Estimated by a model fitted to DFT

Formula & Symmetry & System & Theory & Result \\
\hline
alpha-GaN & - & nearest-neighbour configuration of Cu at a site normally held by Ga and Cd on the Ga sublattice & ML-predicted HSE06 & E_B (neutral) 0.41 eV \\
bulk 2H-WSe2 & - & 1NN complex of the P-on-Se substitution with a single Na interstitial & ML-HSE06 & binding energy (positive if they attract) (between neutral defects) 1.83 eV \\
wurtzite AlN & - & interstitial C next to interstitial N & ML-HSE06 & binding energy (positive if they attract) (C_i(0) + N_i(0) → C_i–N_i(0)) 2.58 eV \\
α-Al2O3 & - & Be substituting for Al as a nearest neighbour of one P atom in place of a host Al atom & ML-estimated HSE06 & binding energy (positive if they attract) (Be_Al(0) + P_Al(+2) → Be_Al–P_Al(+2)) 0.5 eV \\
3C-GaP & - & O in place of one P atom beside La in place of one Ga atom & ML-estimated HSE06 & charge-conserving binding energy for La_Ga(0) + O_P(-1) → La_Ga–O_P(-1) 1.25 eV \\
diamond cubic Si & Fd-3m & Zn on the Si sublattice with interstitial N as its nearest neighbour & surrogate HSE06 & binding energy of the pair in charge state -1 1.57 eV \\
sinoite (Si2N2O) & - & In on Si's site next to interstitial H & surrogate HSE06 & neutral binding energy 4.89 eV \\
fluorite CaF2 & - & 1NN complex of the Si_Ca substitutional defect with substitutional Ba on the Ca site & surrogate HSE06 & energy lowering upon pairing, Ba_Ca(0) + Si_Ca(+2) → Ba_Ca–Si_Ca(+2) 0.44 eV \\
monoclinic ZrO2 & - & nearest-neighbor pair of a N atom at an interstitial site and a P atom occupying an O site & ML-estimated HSE06 & fixed-charge binding energy for P_O(-1) + N_i(+1) → P_O–N_i(0) 1.94 eV \\
tetragonal SrTiO3 & - & nearest-neighbour pair of one Sn atom in place of a host Ti atom and substitutional Sn on the Sr site & surrogate HSE06 & binding energy (positive if they attract) (Sn_Sr(+2) + Sn_Ti(0) → Sn_Sr–Sn_Ti(+2)) -0.04 eV \\
Hf0.5Zr0.5O2 in hafnia's polar orthorhombic form, with Hf and Zr in alternate (001) planes & - & nearest-neighbour configuration of P at a site normally held by O and Mn substituting for Zr & ML-HSE06 & pair binding energy at total charge +8 0.57 eV \\
rutile SnO2 & P42/mnm & nearest-neighbor pair of scandium on the tin site and antimony on the tin site & ML-predicted HSE06 & binding energy (positive if they attract) (Sb_Sn(+1) + Sc_Sn(-1) → Sb_Sn–Sc_Sn(0)) 0.56 eV \\
HfO2 & Pca21 & Nb at a Hf site next to a H interstitial & surrogate HSE06 & binding energy with the Fermi level at the host's own trapped hole's level -0.06 eV \\
wurtzite ZnO & P63mc & fluorine atom at an interstitial site beside sodium on the zinc site & estimated HSE06 & neutral complex dissociation energy 1.42 eV \\
diamond-cubic Ge & - & Te_Ge-F_i complex & ML-estimated HSE06 & defect-pair binding energy for Te_Ge(+2) + F_i(-1) → Te_Ge–F_i(+1) 0.79 eV \\
MgO & Fm-3m & Sn on Mg's site next to Zn on Mg's site & estimated HSE06 & binding energy (positive if they attract) (Sn_Mg(+2) + Zn_Mg(0) → Sn_Mg–Zn_Mg(+2)) 0.17 eV \\
hexagonal La2O3 & P-3m1 & complex of a Be_La substitution and Hf substituting for La & ML-predicted HSE06 & binding energy in the neutral charge state 4.29 eV \\
diamond (C) & - & Ti at a site normally held by C in the first coordination shell of Al substituting for C & ML-predicted HSE06 & defect-pair binding energy for Al_C(+1) + Ti_C(+1) → Al_C–Ti_C(+2) 2.85 eV \\
zinc-blende ZnS & F-43m & nearest-neighbour configuration of the Zn vacancy and the Cr interstitial & estimated HSE06 & stabilization energy of the pair in v_Zn(0) + Cr_i(+2) → v_Zn–Cr_i(+2) 1.5 eV \\
α-quartz SiO2 & - & Ga_O substitution paired with a H interstitial & surrogate HSE06 & binding energy (positive if they attract) (Fermi level at the valence band's top) -1.25 eV \\
zinc-blende ZnSe & - & one W atom in place of a host Zn atom directly beside interstitial K & ML-predicted HSE06 & fixed-charge binding energy for W_Zn(+1) + K_i(+1) → W_Zn–K_i(+2) -0.18 eV \\
SiGe, ordered as zinc blende (the real alloy is random) & - & Pd on Si's site next to Zn on Ge's site & ML-predicted HSE06 & binding energy with the Fermi level at mid-gap 0.52 eV \\
InGaZnO4 & P2/m & interstitial Li next to interstitial Mn, an ordered alloy & ML-estimated HSE06 & stabilization energy of the pair in Li_i(+1) + Mn_i(+3) → Li_i–Mn_i(+4) -0.87 eV \\
beta-Si3N4 & - & nearest-neighbor pair of Se at a N site and a Li_Si substitution & surrogate HSE06 & pair binding energy (Li_Si(0) + Se_N(+1) → Li_Si–Se_N(+1)) 2.17 eV \\